Rough figures, taken from calculations and perturbed at random.

The table lists the approximate r²SCAN (VASP, relaxed) change in electron Schottky barrier height for P substituting for Si on the film side of the interface between Si and amorphous Ti<sub>0.50</sub>Si<sub>0.50</sub> (sample 11, site 11, coordinated by 4 Ti and 4 Si) as about -0.01 eV.
Within the approximate HSE06 with spin–orbit coupling approximation, the change in electron Schottky barrier height for Si-site In at the junction of amorphous Ti<sub>0.62</sub>(Si,Ge)0.38 with Si<sub>0.5</sub>Ge<sub>0.5</sub> (sample no. 1, layer 4, site no. 1, local environment: 2 Ge, 2 Si) takes the value 0.4 eV.
Estimated hole barrier from SnO<sub>2</sub> into WSe<sub>2</sub> for a film of tetragonal SnO<sub>2</sub>(101) on hexagonal WSe<sub>2</sub>(0001) (approximate r²SCAN+rVV10 with HSE06 band edges): about -2.27 eV.
Using approximate r²SCAN+rVV10 with HSE06 band edges, we find that the electron injection barrier for a tetragonal W<sub>5</sub>Si<sub>3</sub>(110)/trigonal ZrSe<sub>2</sub>(0001) stack (remark: this method failed a lab check: a barrier's change between two metals on one substrate) is about 0.19 eV.
The approximate DFT-HSE06 number for the metastable E<sub>CBM</sub> - E(−/2−) of the (Ge<sub>Y</sub> + Ge<sub>Y</sub>) complex in C-type Y<sub>2</sub>O<sub>3</sub> is 2.0 eV.
Going by approximate DFT-r2SCAN, the energy barrier for three-dimensional migration for vacancy-assisted diffusion of substitutional chromium on zirconium sites in rock-salt ZrN (remark: The lowest form has the vacancy as far from the guest as the definition allows, so they may repel, and be kept together only by the definition) should be 4.3 eV.
Question: For In on Ga's site next to In on Ga's site in wurtzite GaN (P63mc), what is the complex binding energy (energy cost of separating the pair) for E<sub>F</sub> at the CBM in approximate DFT-HSE06? Answer: about 0.03 eV.
Going by approximate DFT-r2SCAN, the Arrhenius activation energy for diffusion for Zr migration by the vacancy mechanism in Ta (Im-3m, bcc, on Ta's site, paired with a vacancy of Ta) should be 3.64 eV.
Checked the approximate DFT-r2SCAN E(6+/4+) - E<sub>VBM</sub> for the (S<sub>O</sub> + Ca<sub>Hf</sub>) complex in monoclinic HfO<sub>2</sub> (P2<sub>1</sub>/c, No. 14) (remark: the host may rearrange around Ca_Hf–S_O(+6); Ca_Hf–S_O(+6) may not be converged; Ca_Hf–S_O(+4) may not be converged) and got about -0.4 eV.
The approximate DFT-HSE06 number for the E(solute at interface) − E(solute in bulk GaN) of the In<sub>0.25</sub>Ga<sub>0.75</sub>N/GaN(0001) heterojunction with an interfacial C_N defect (2.85×10¹⁴/cm²) is about -0.09 eV.
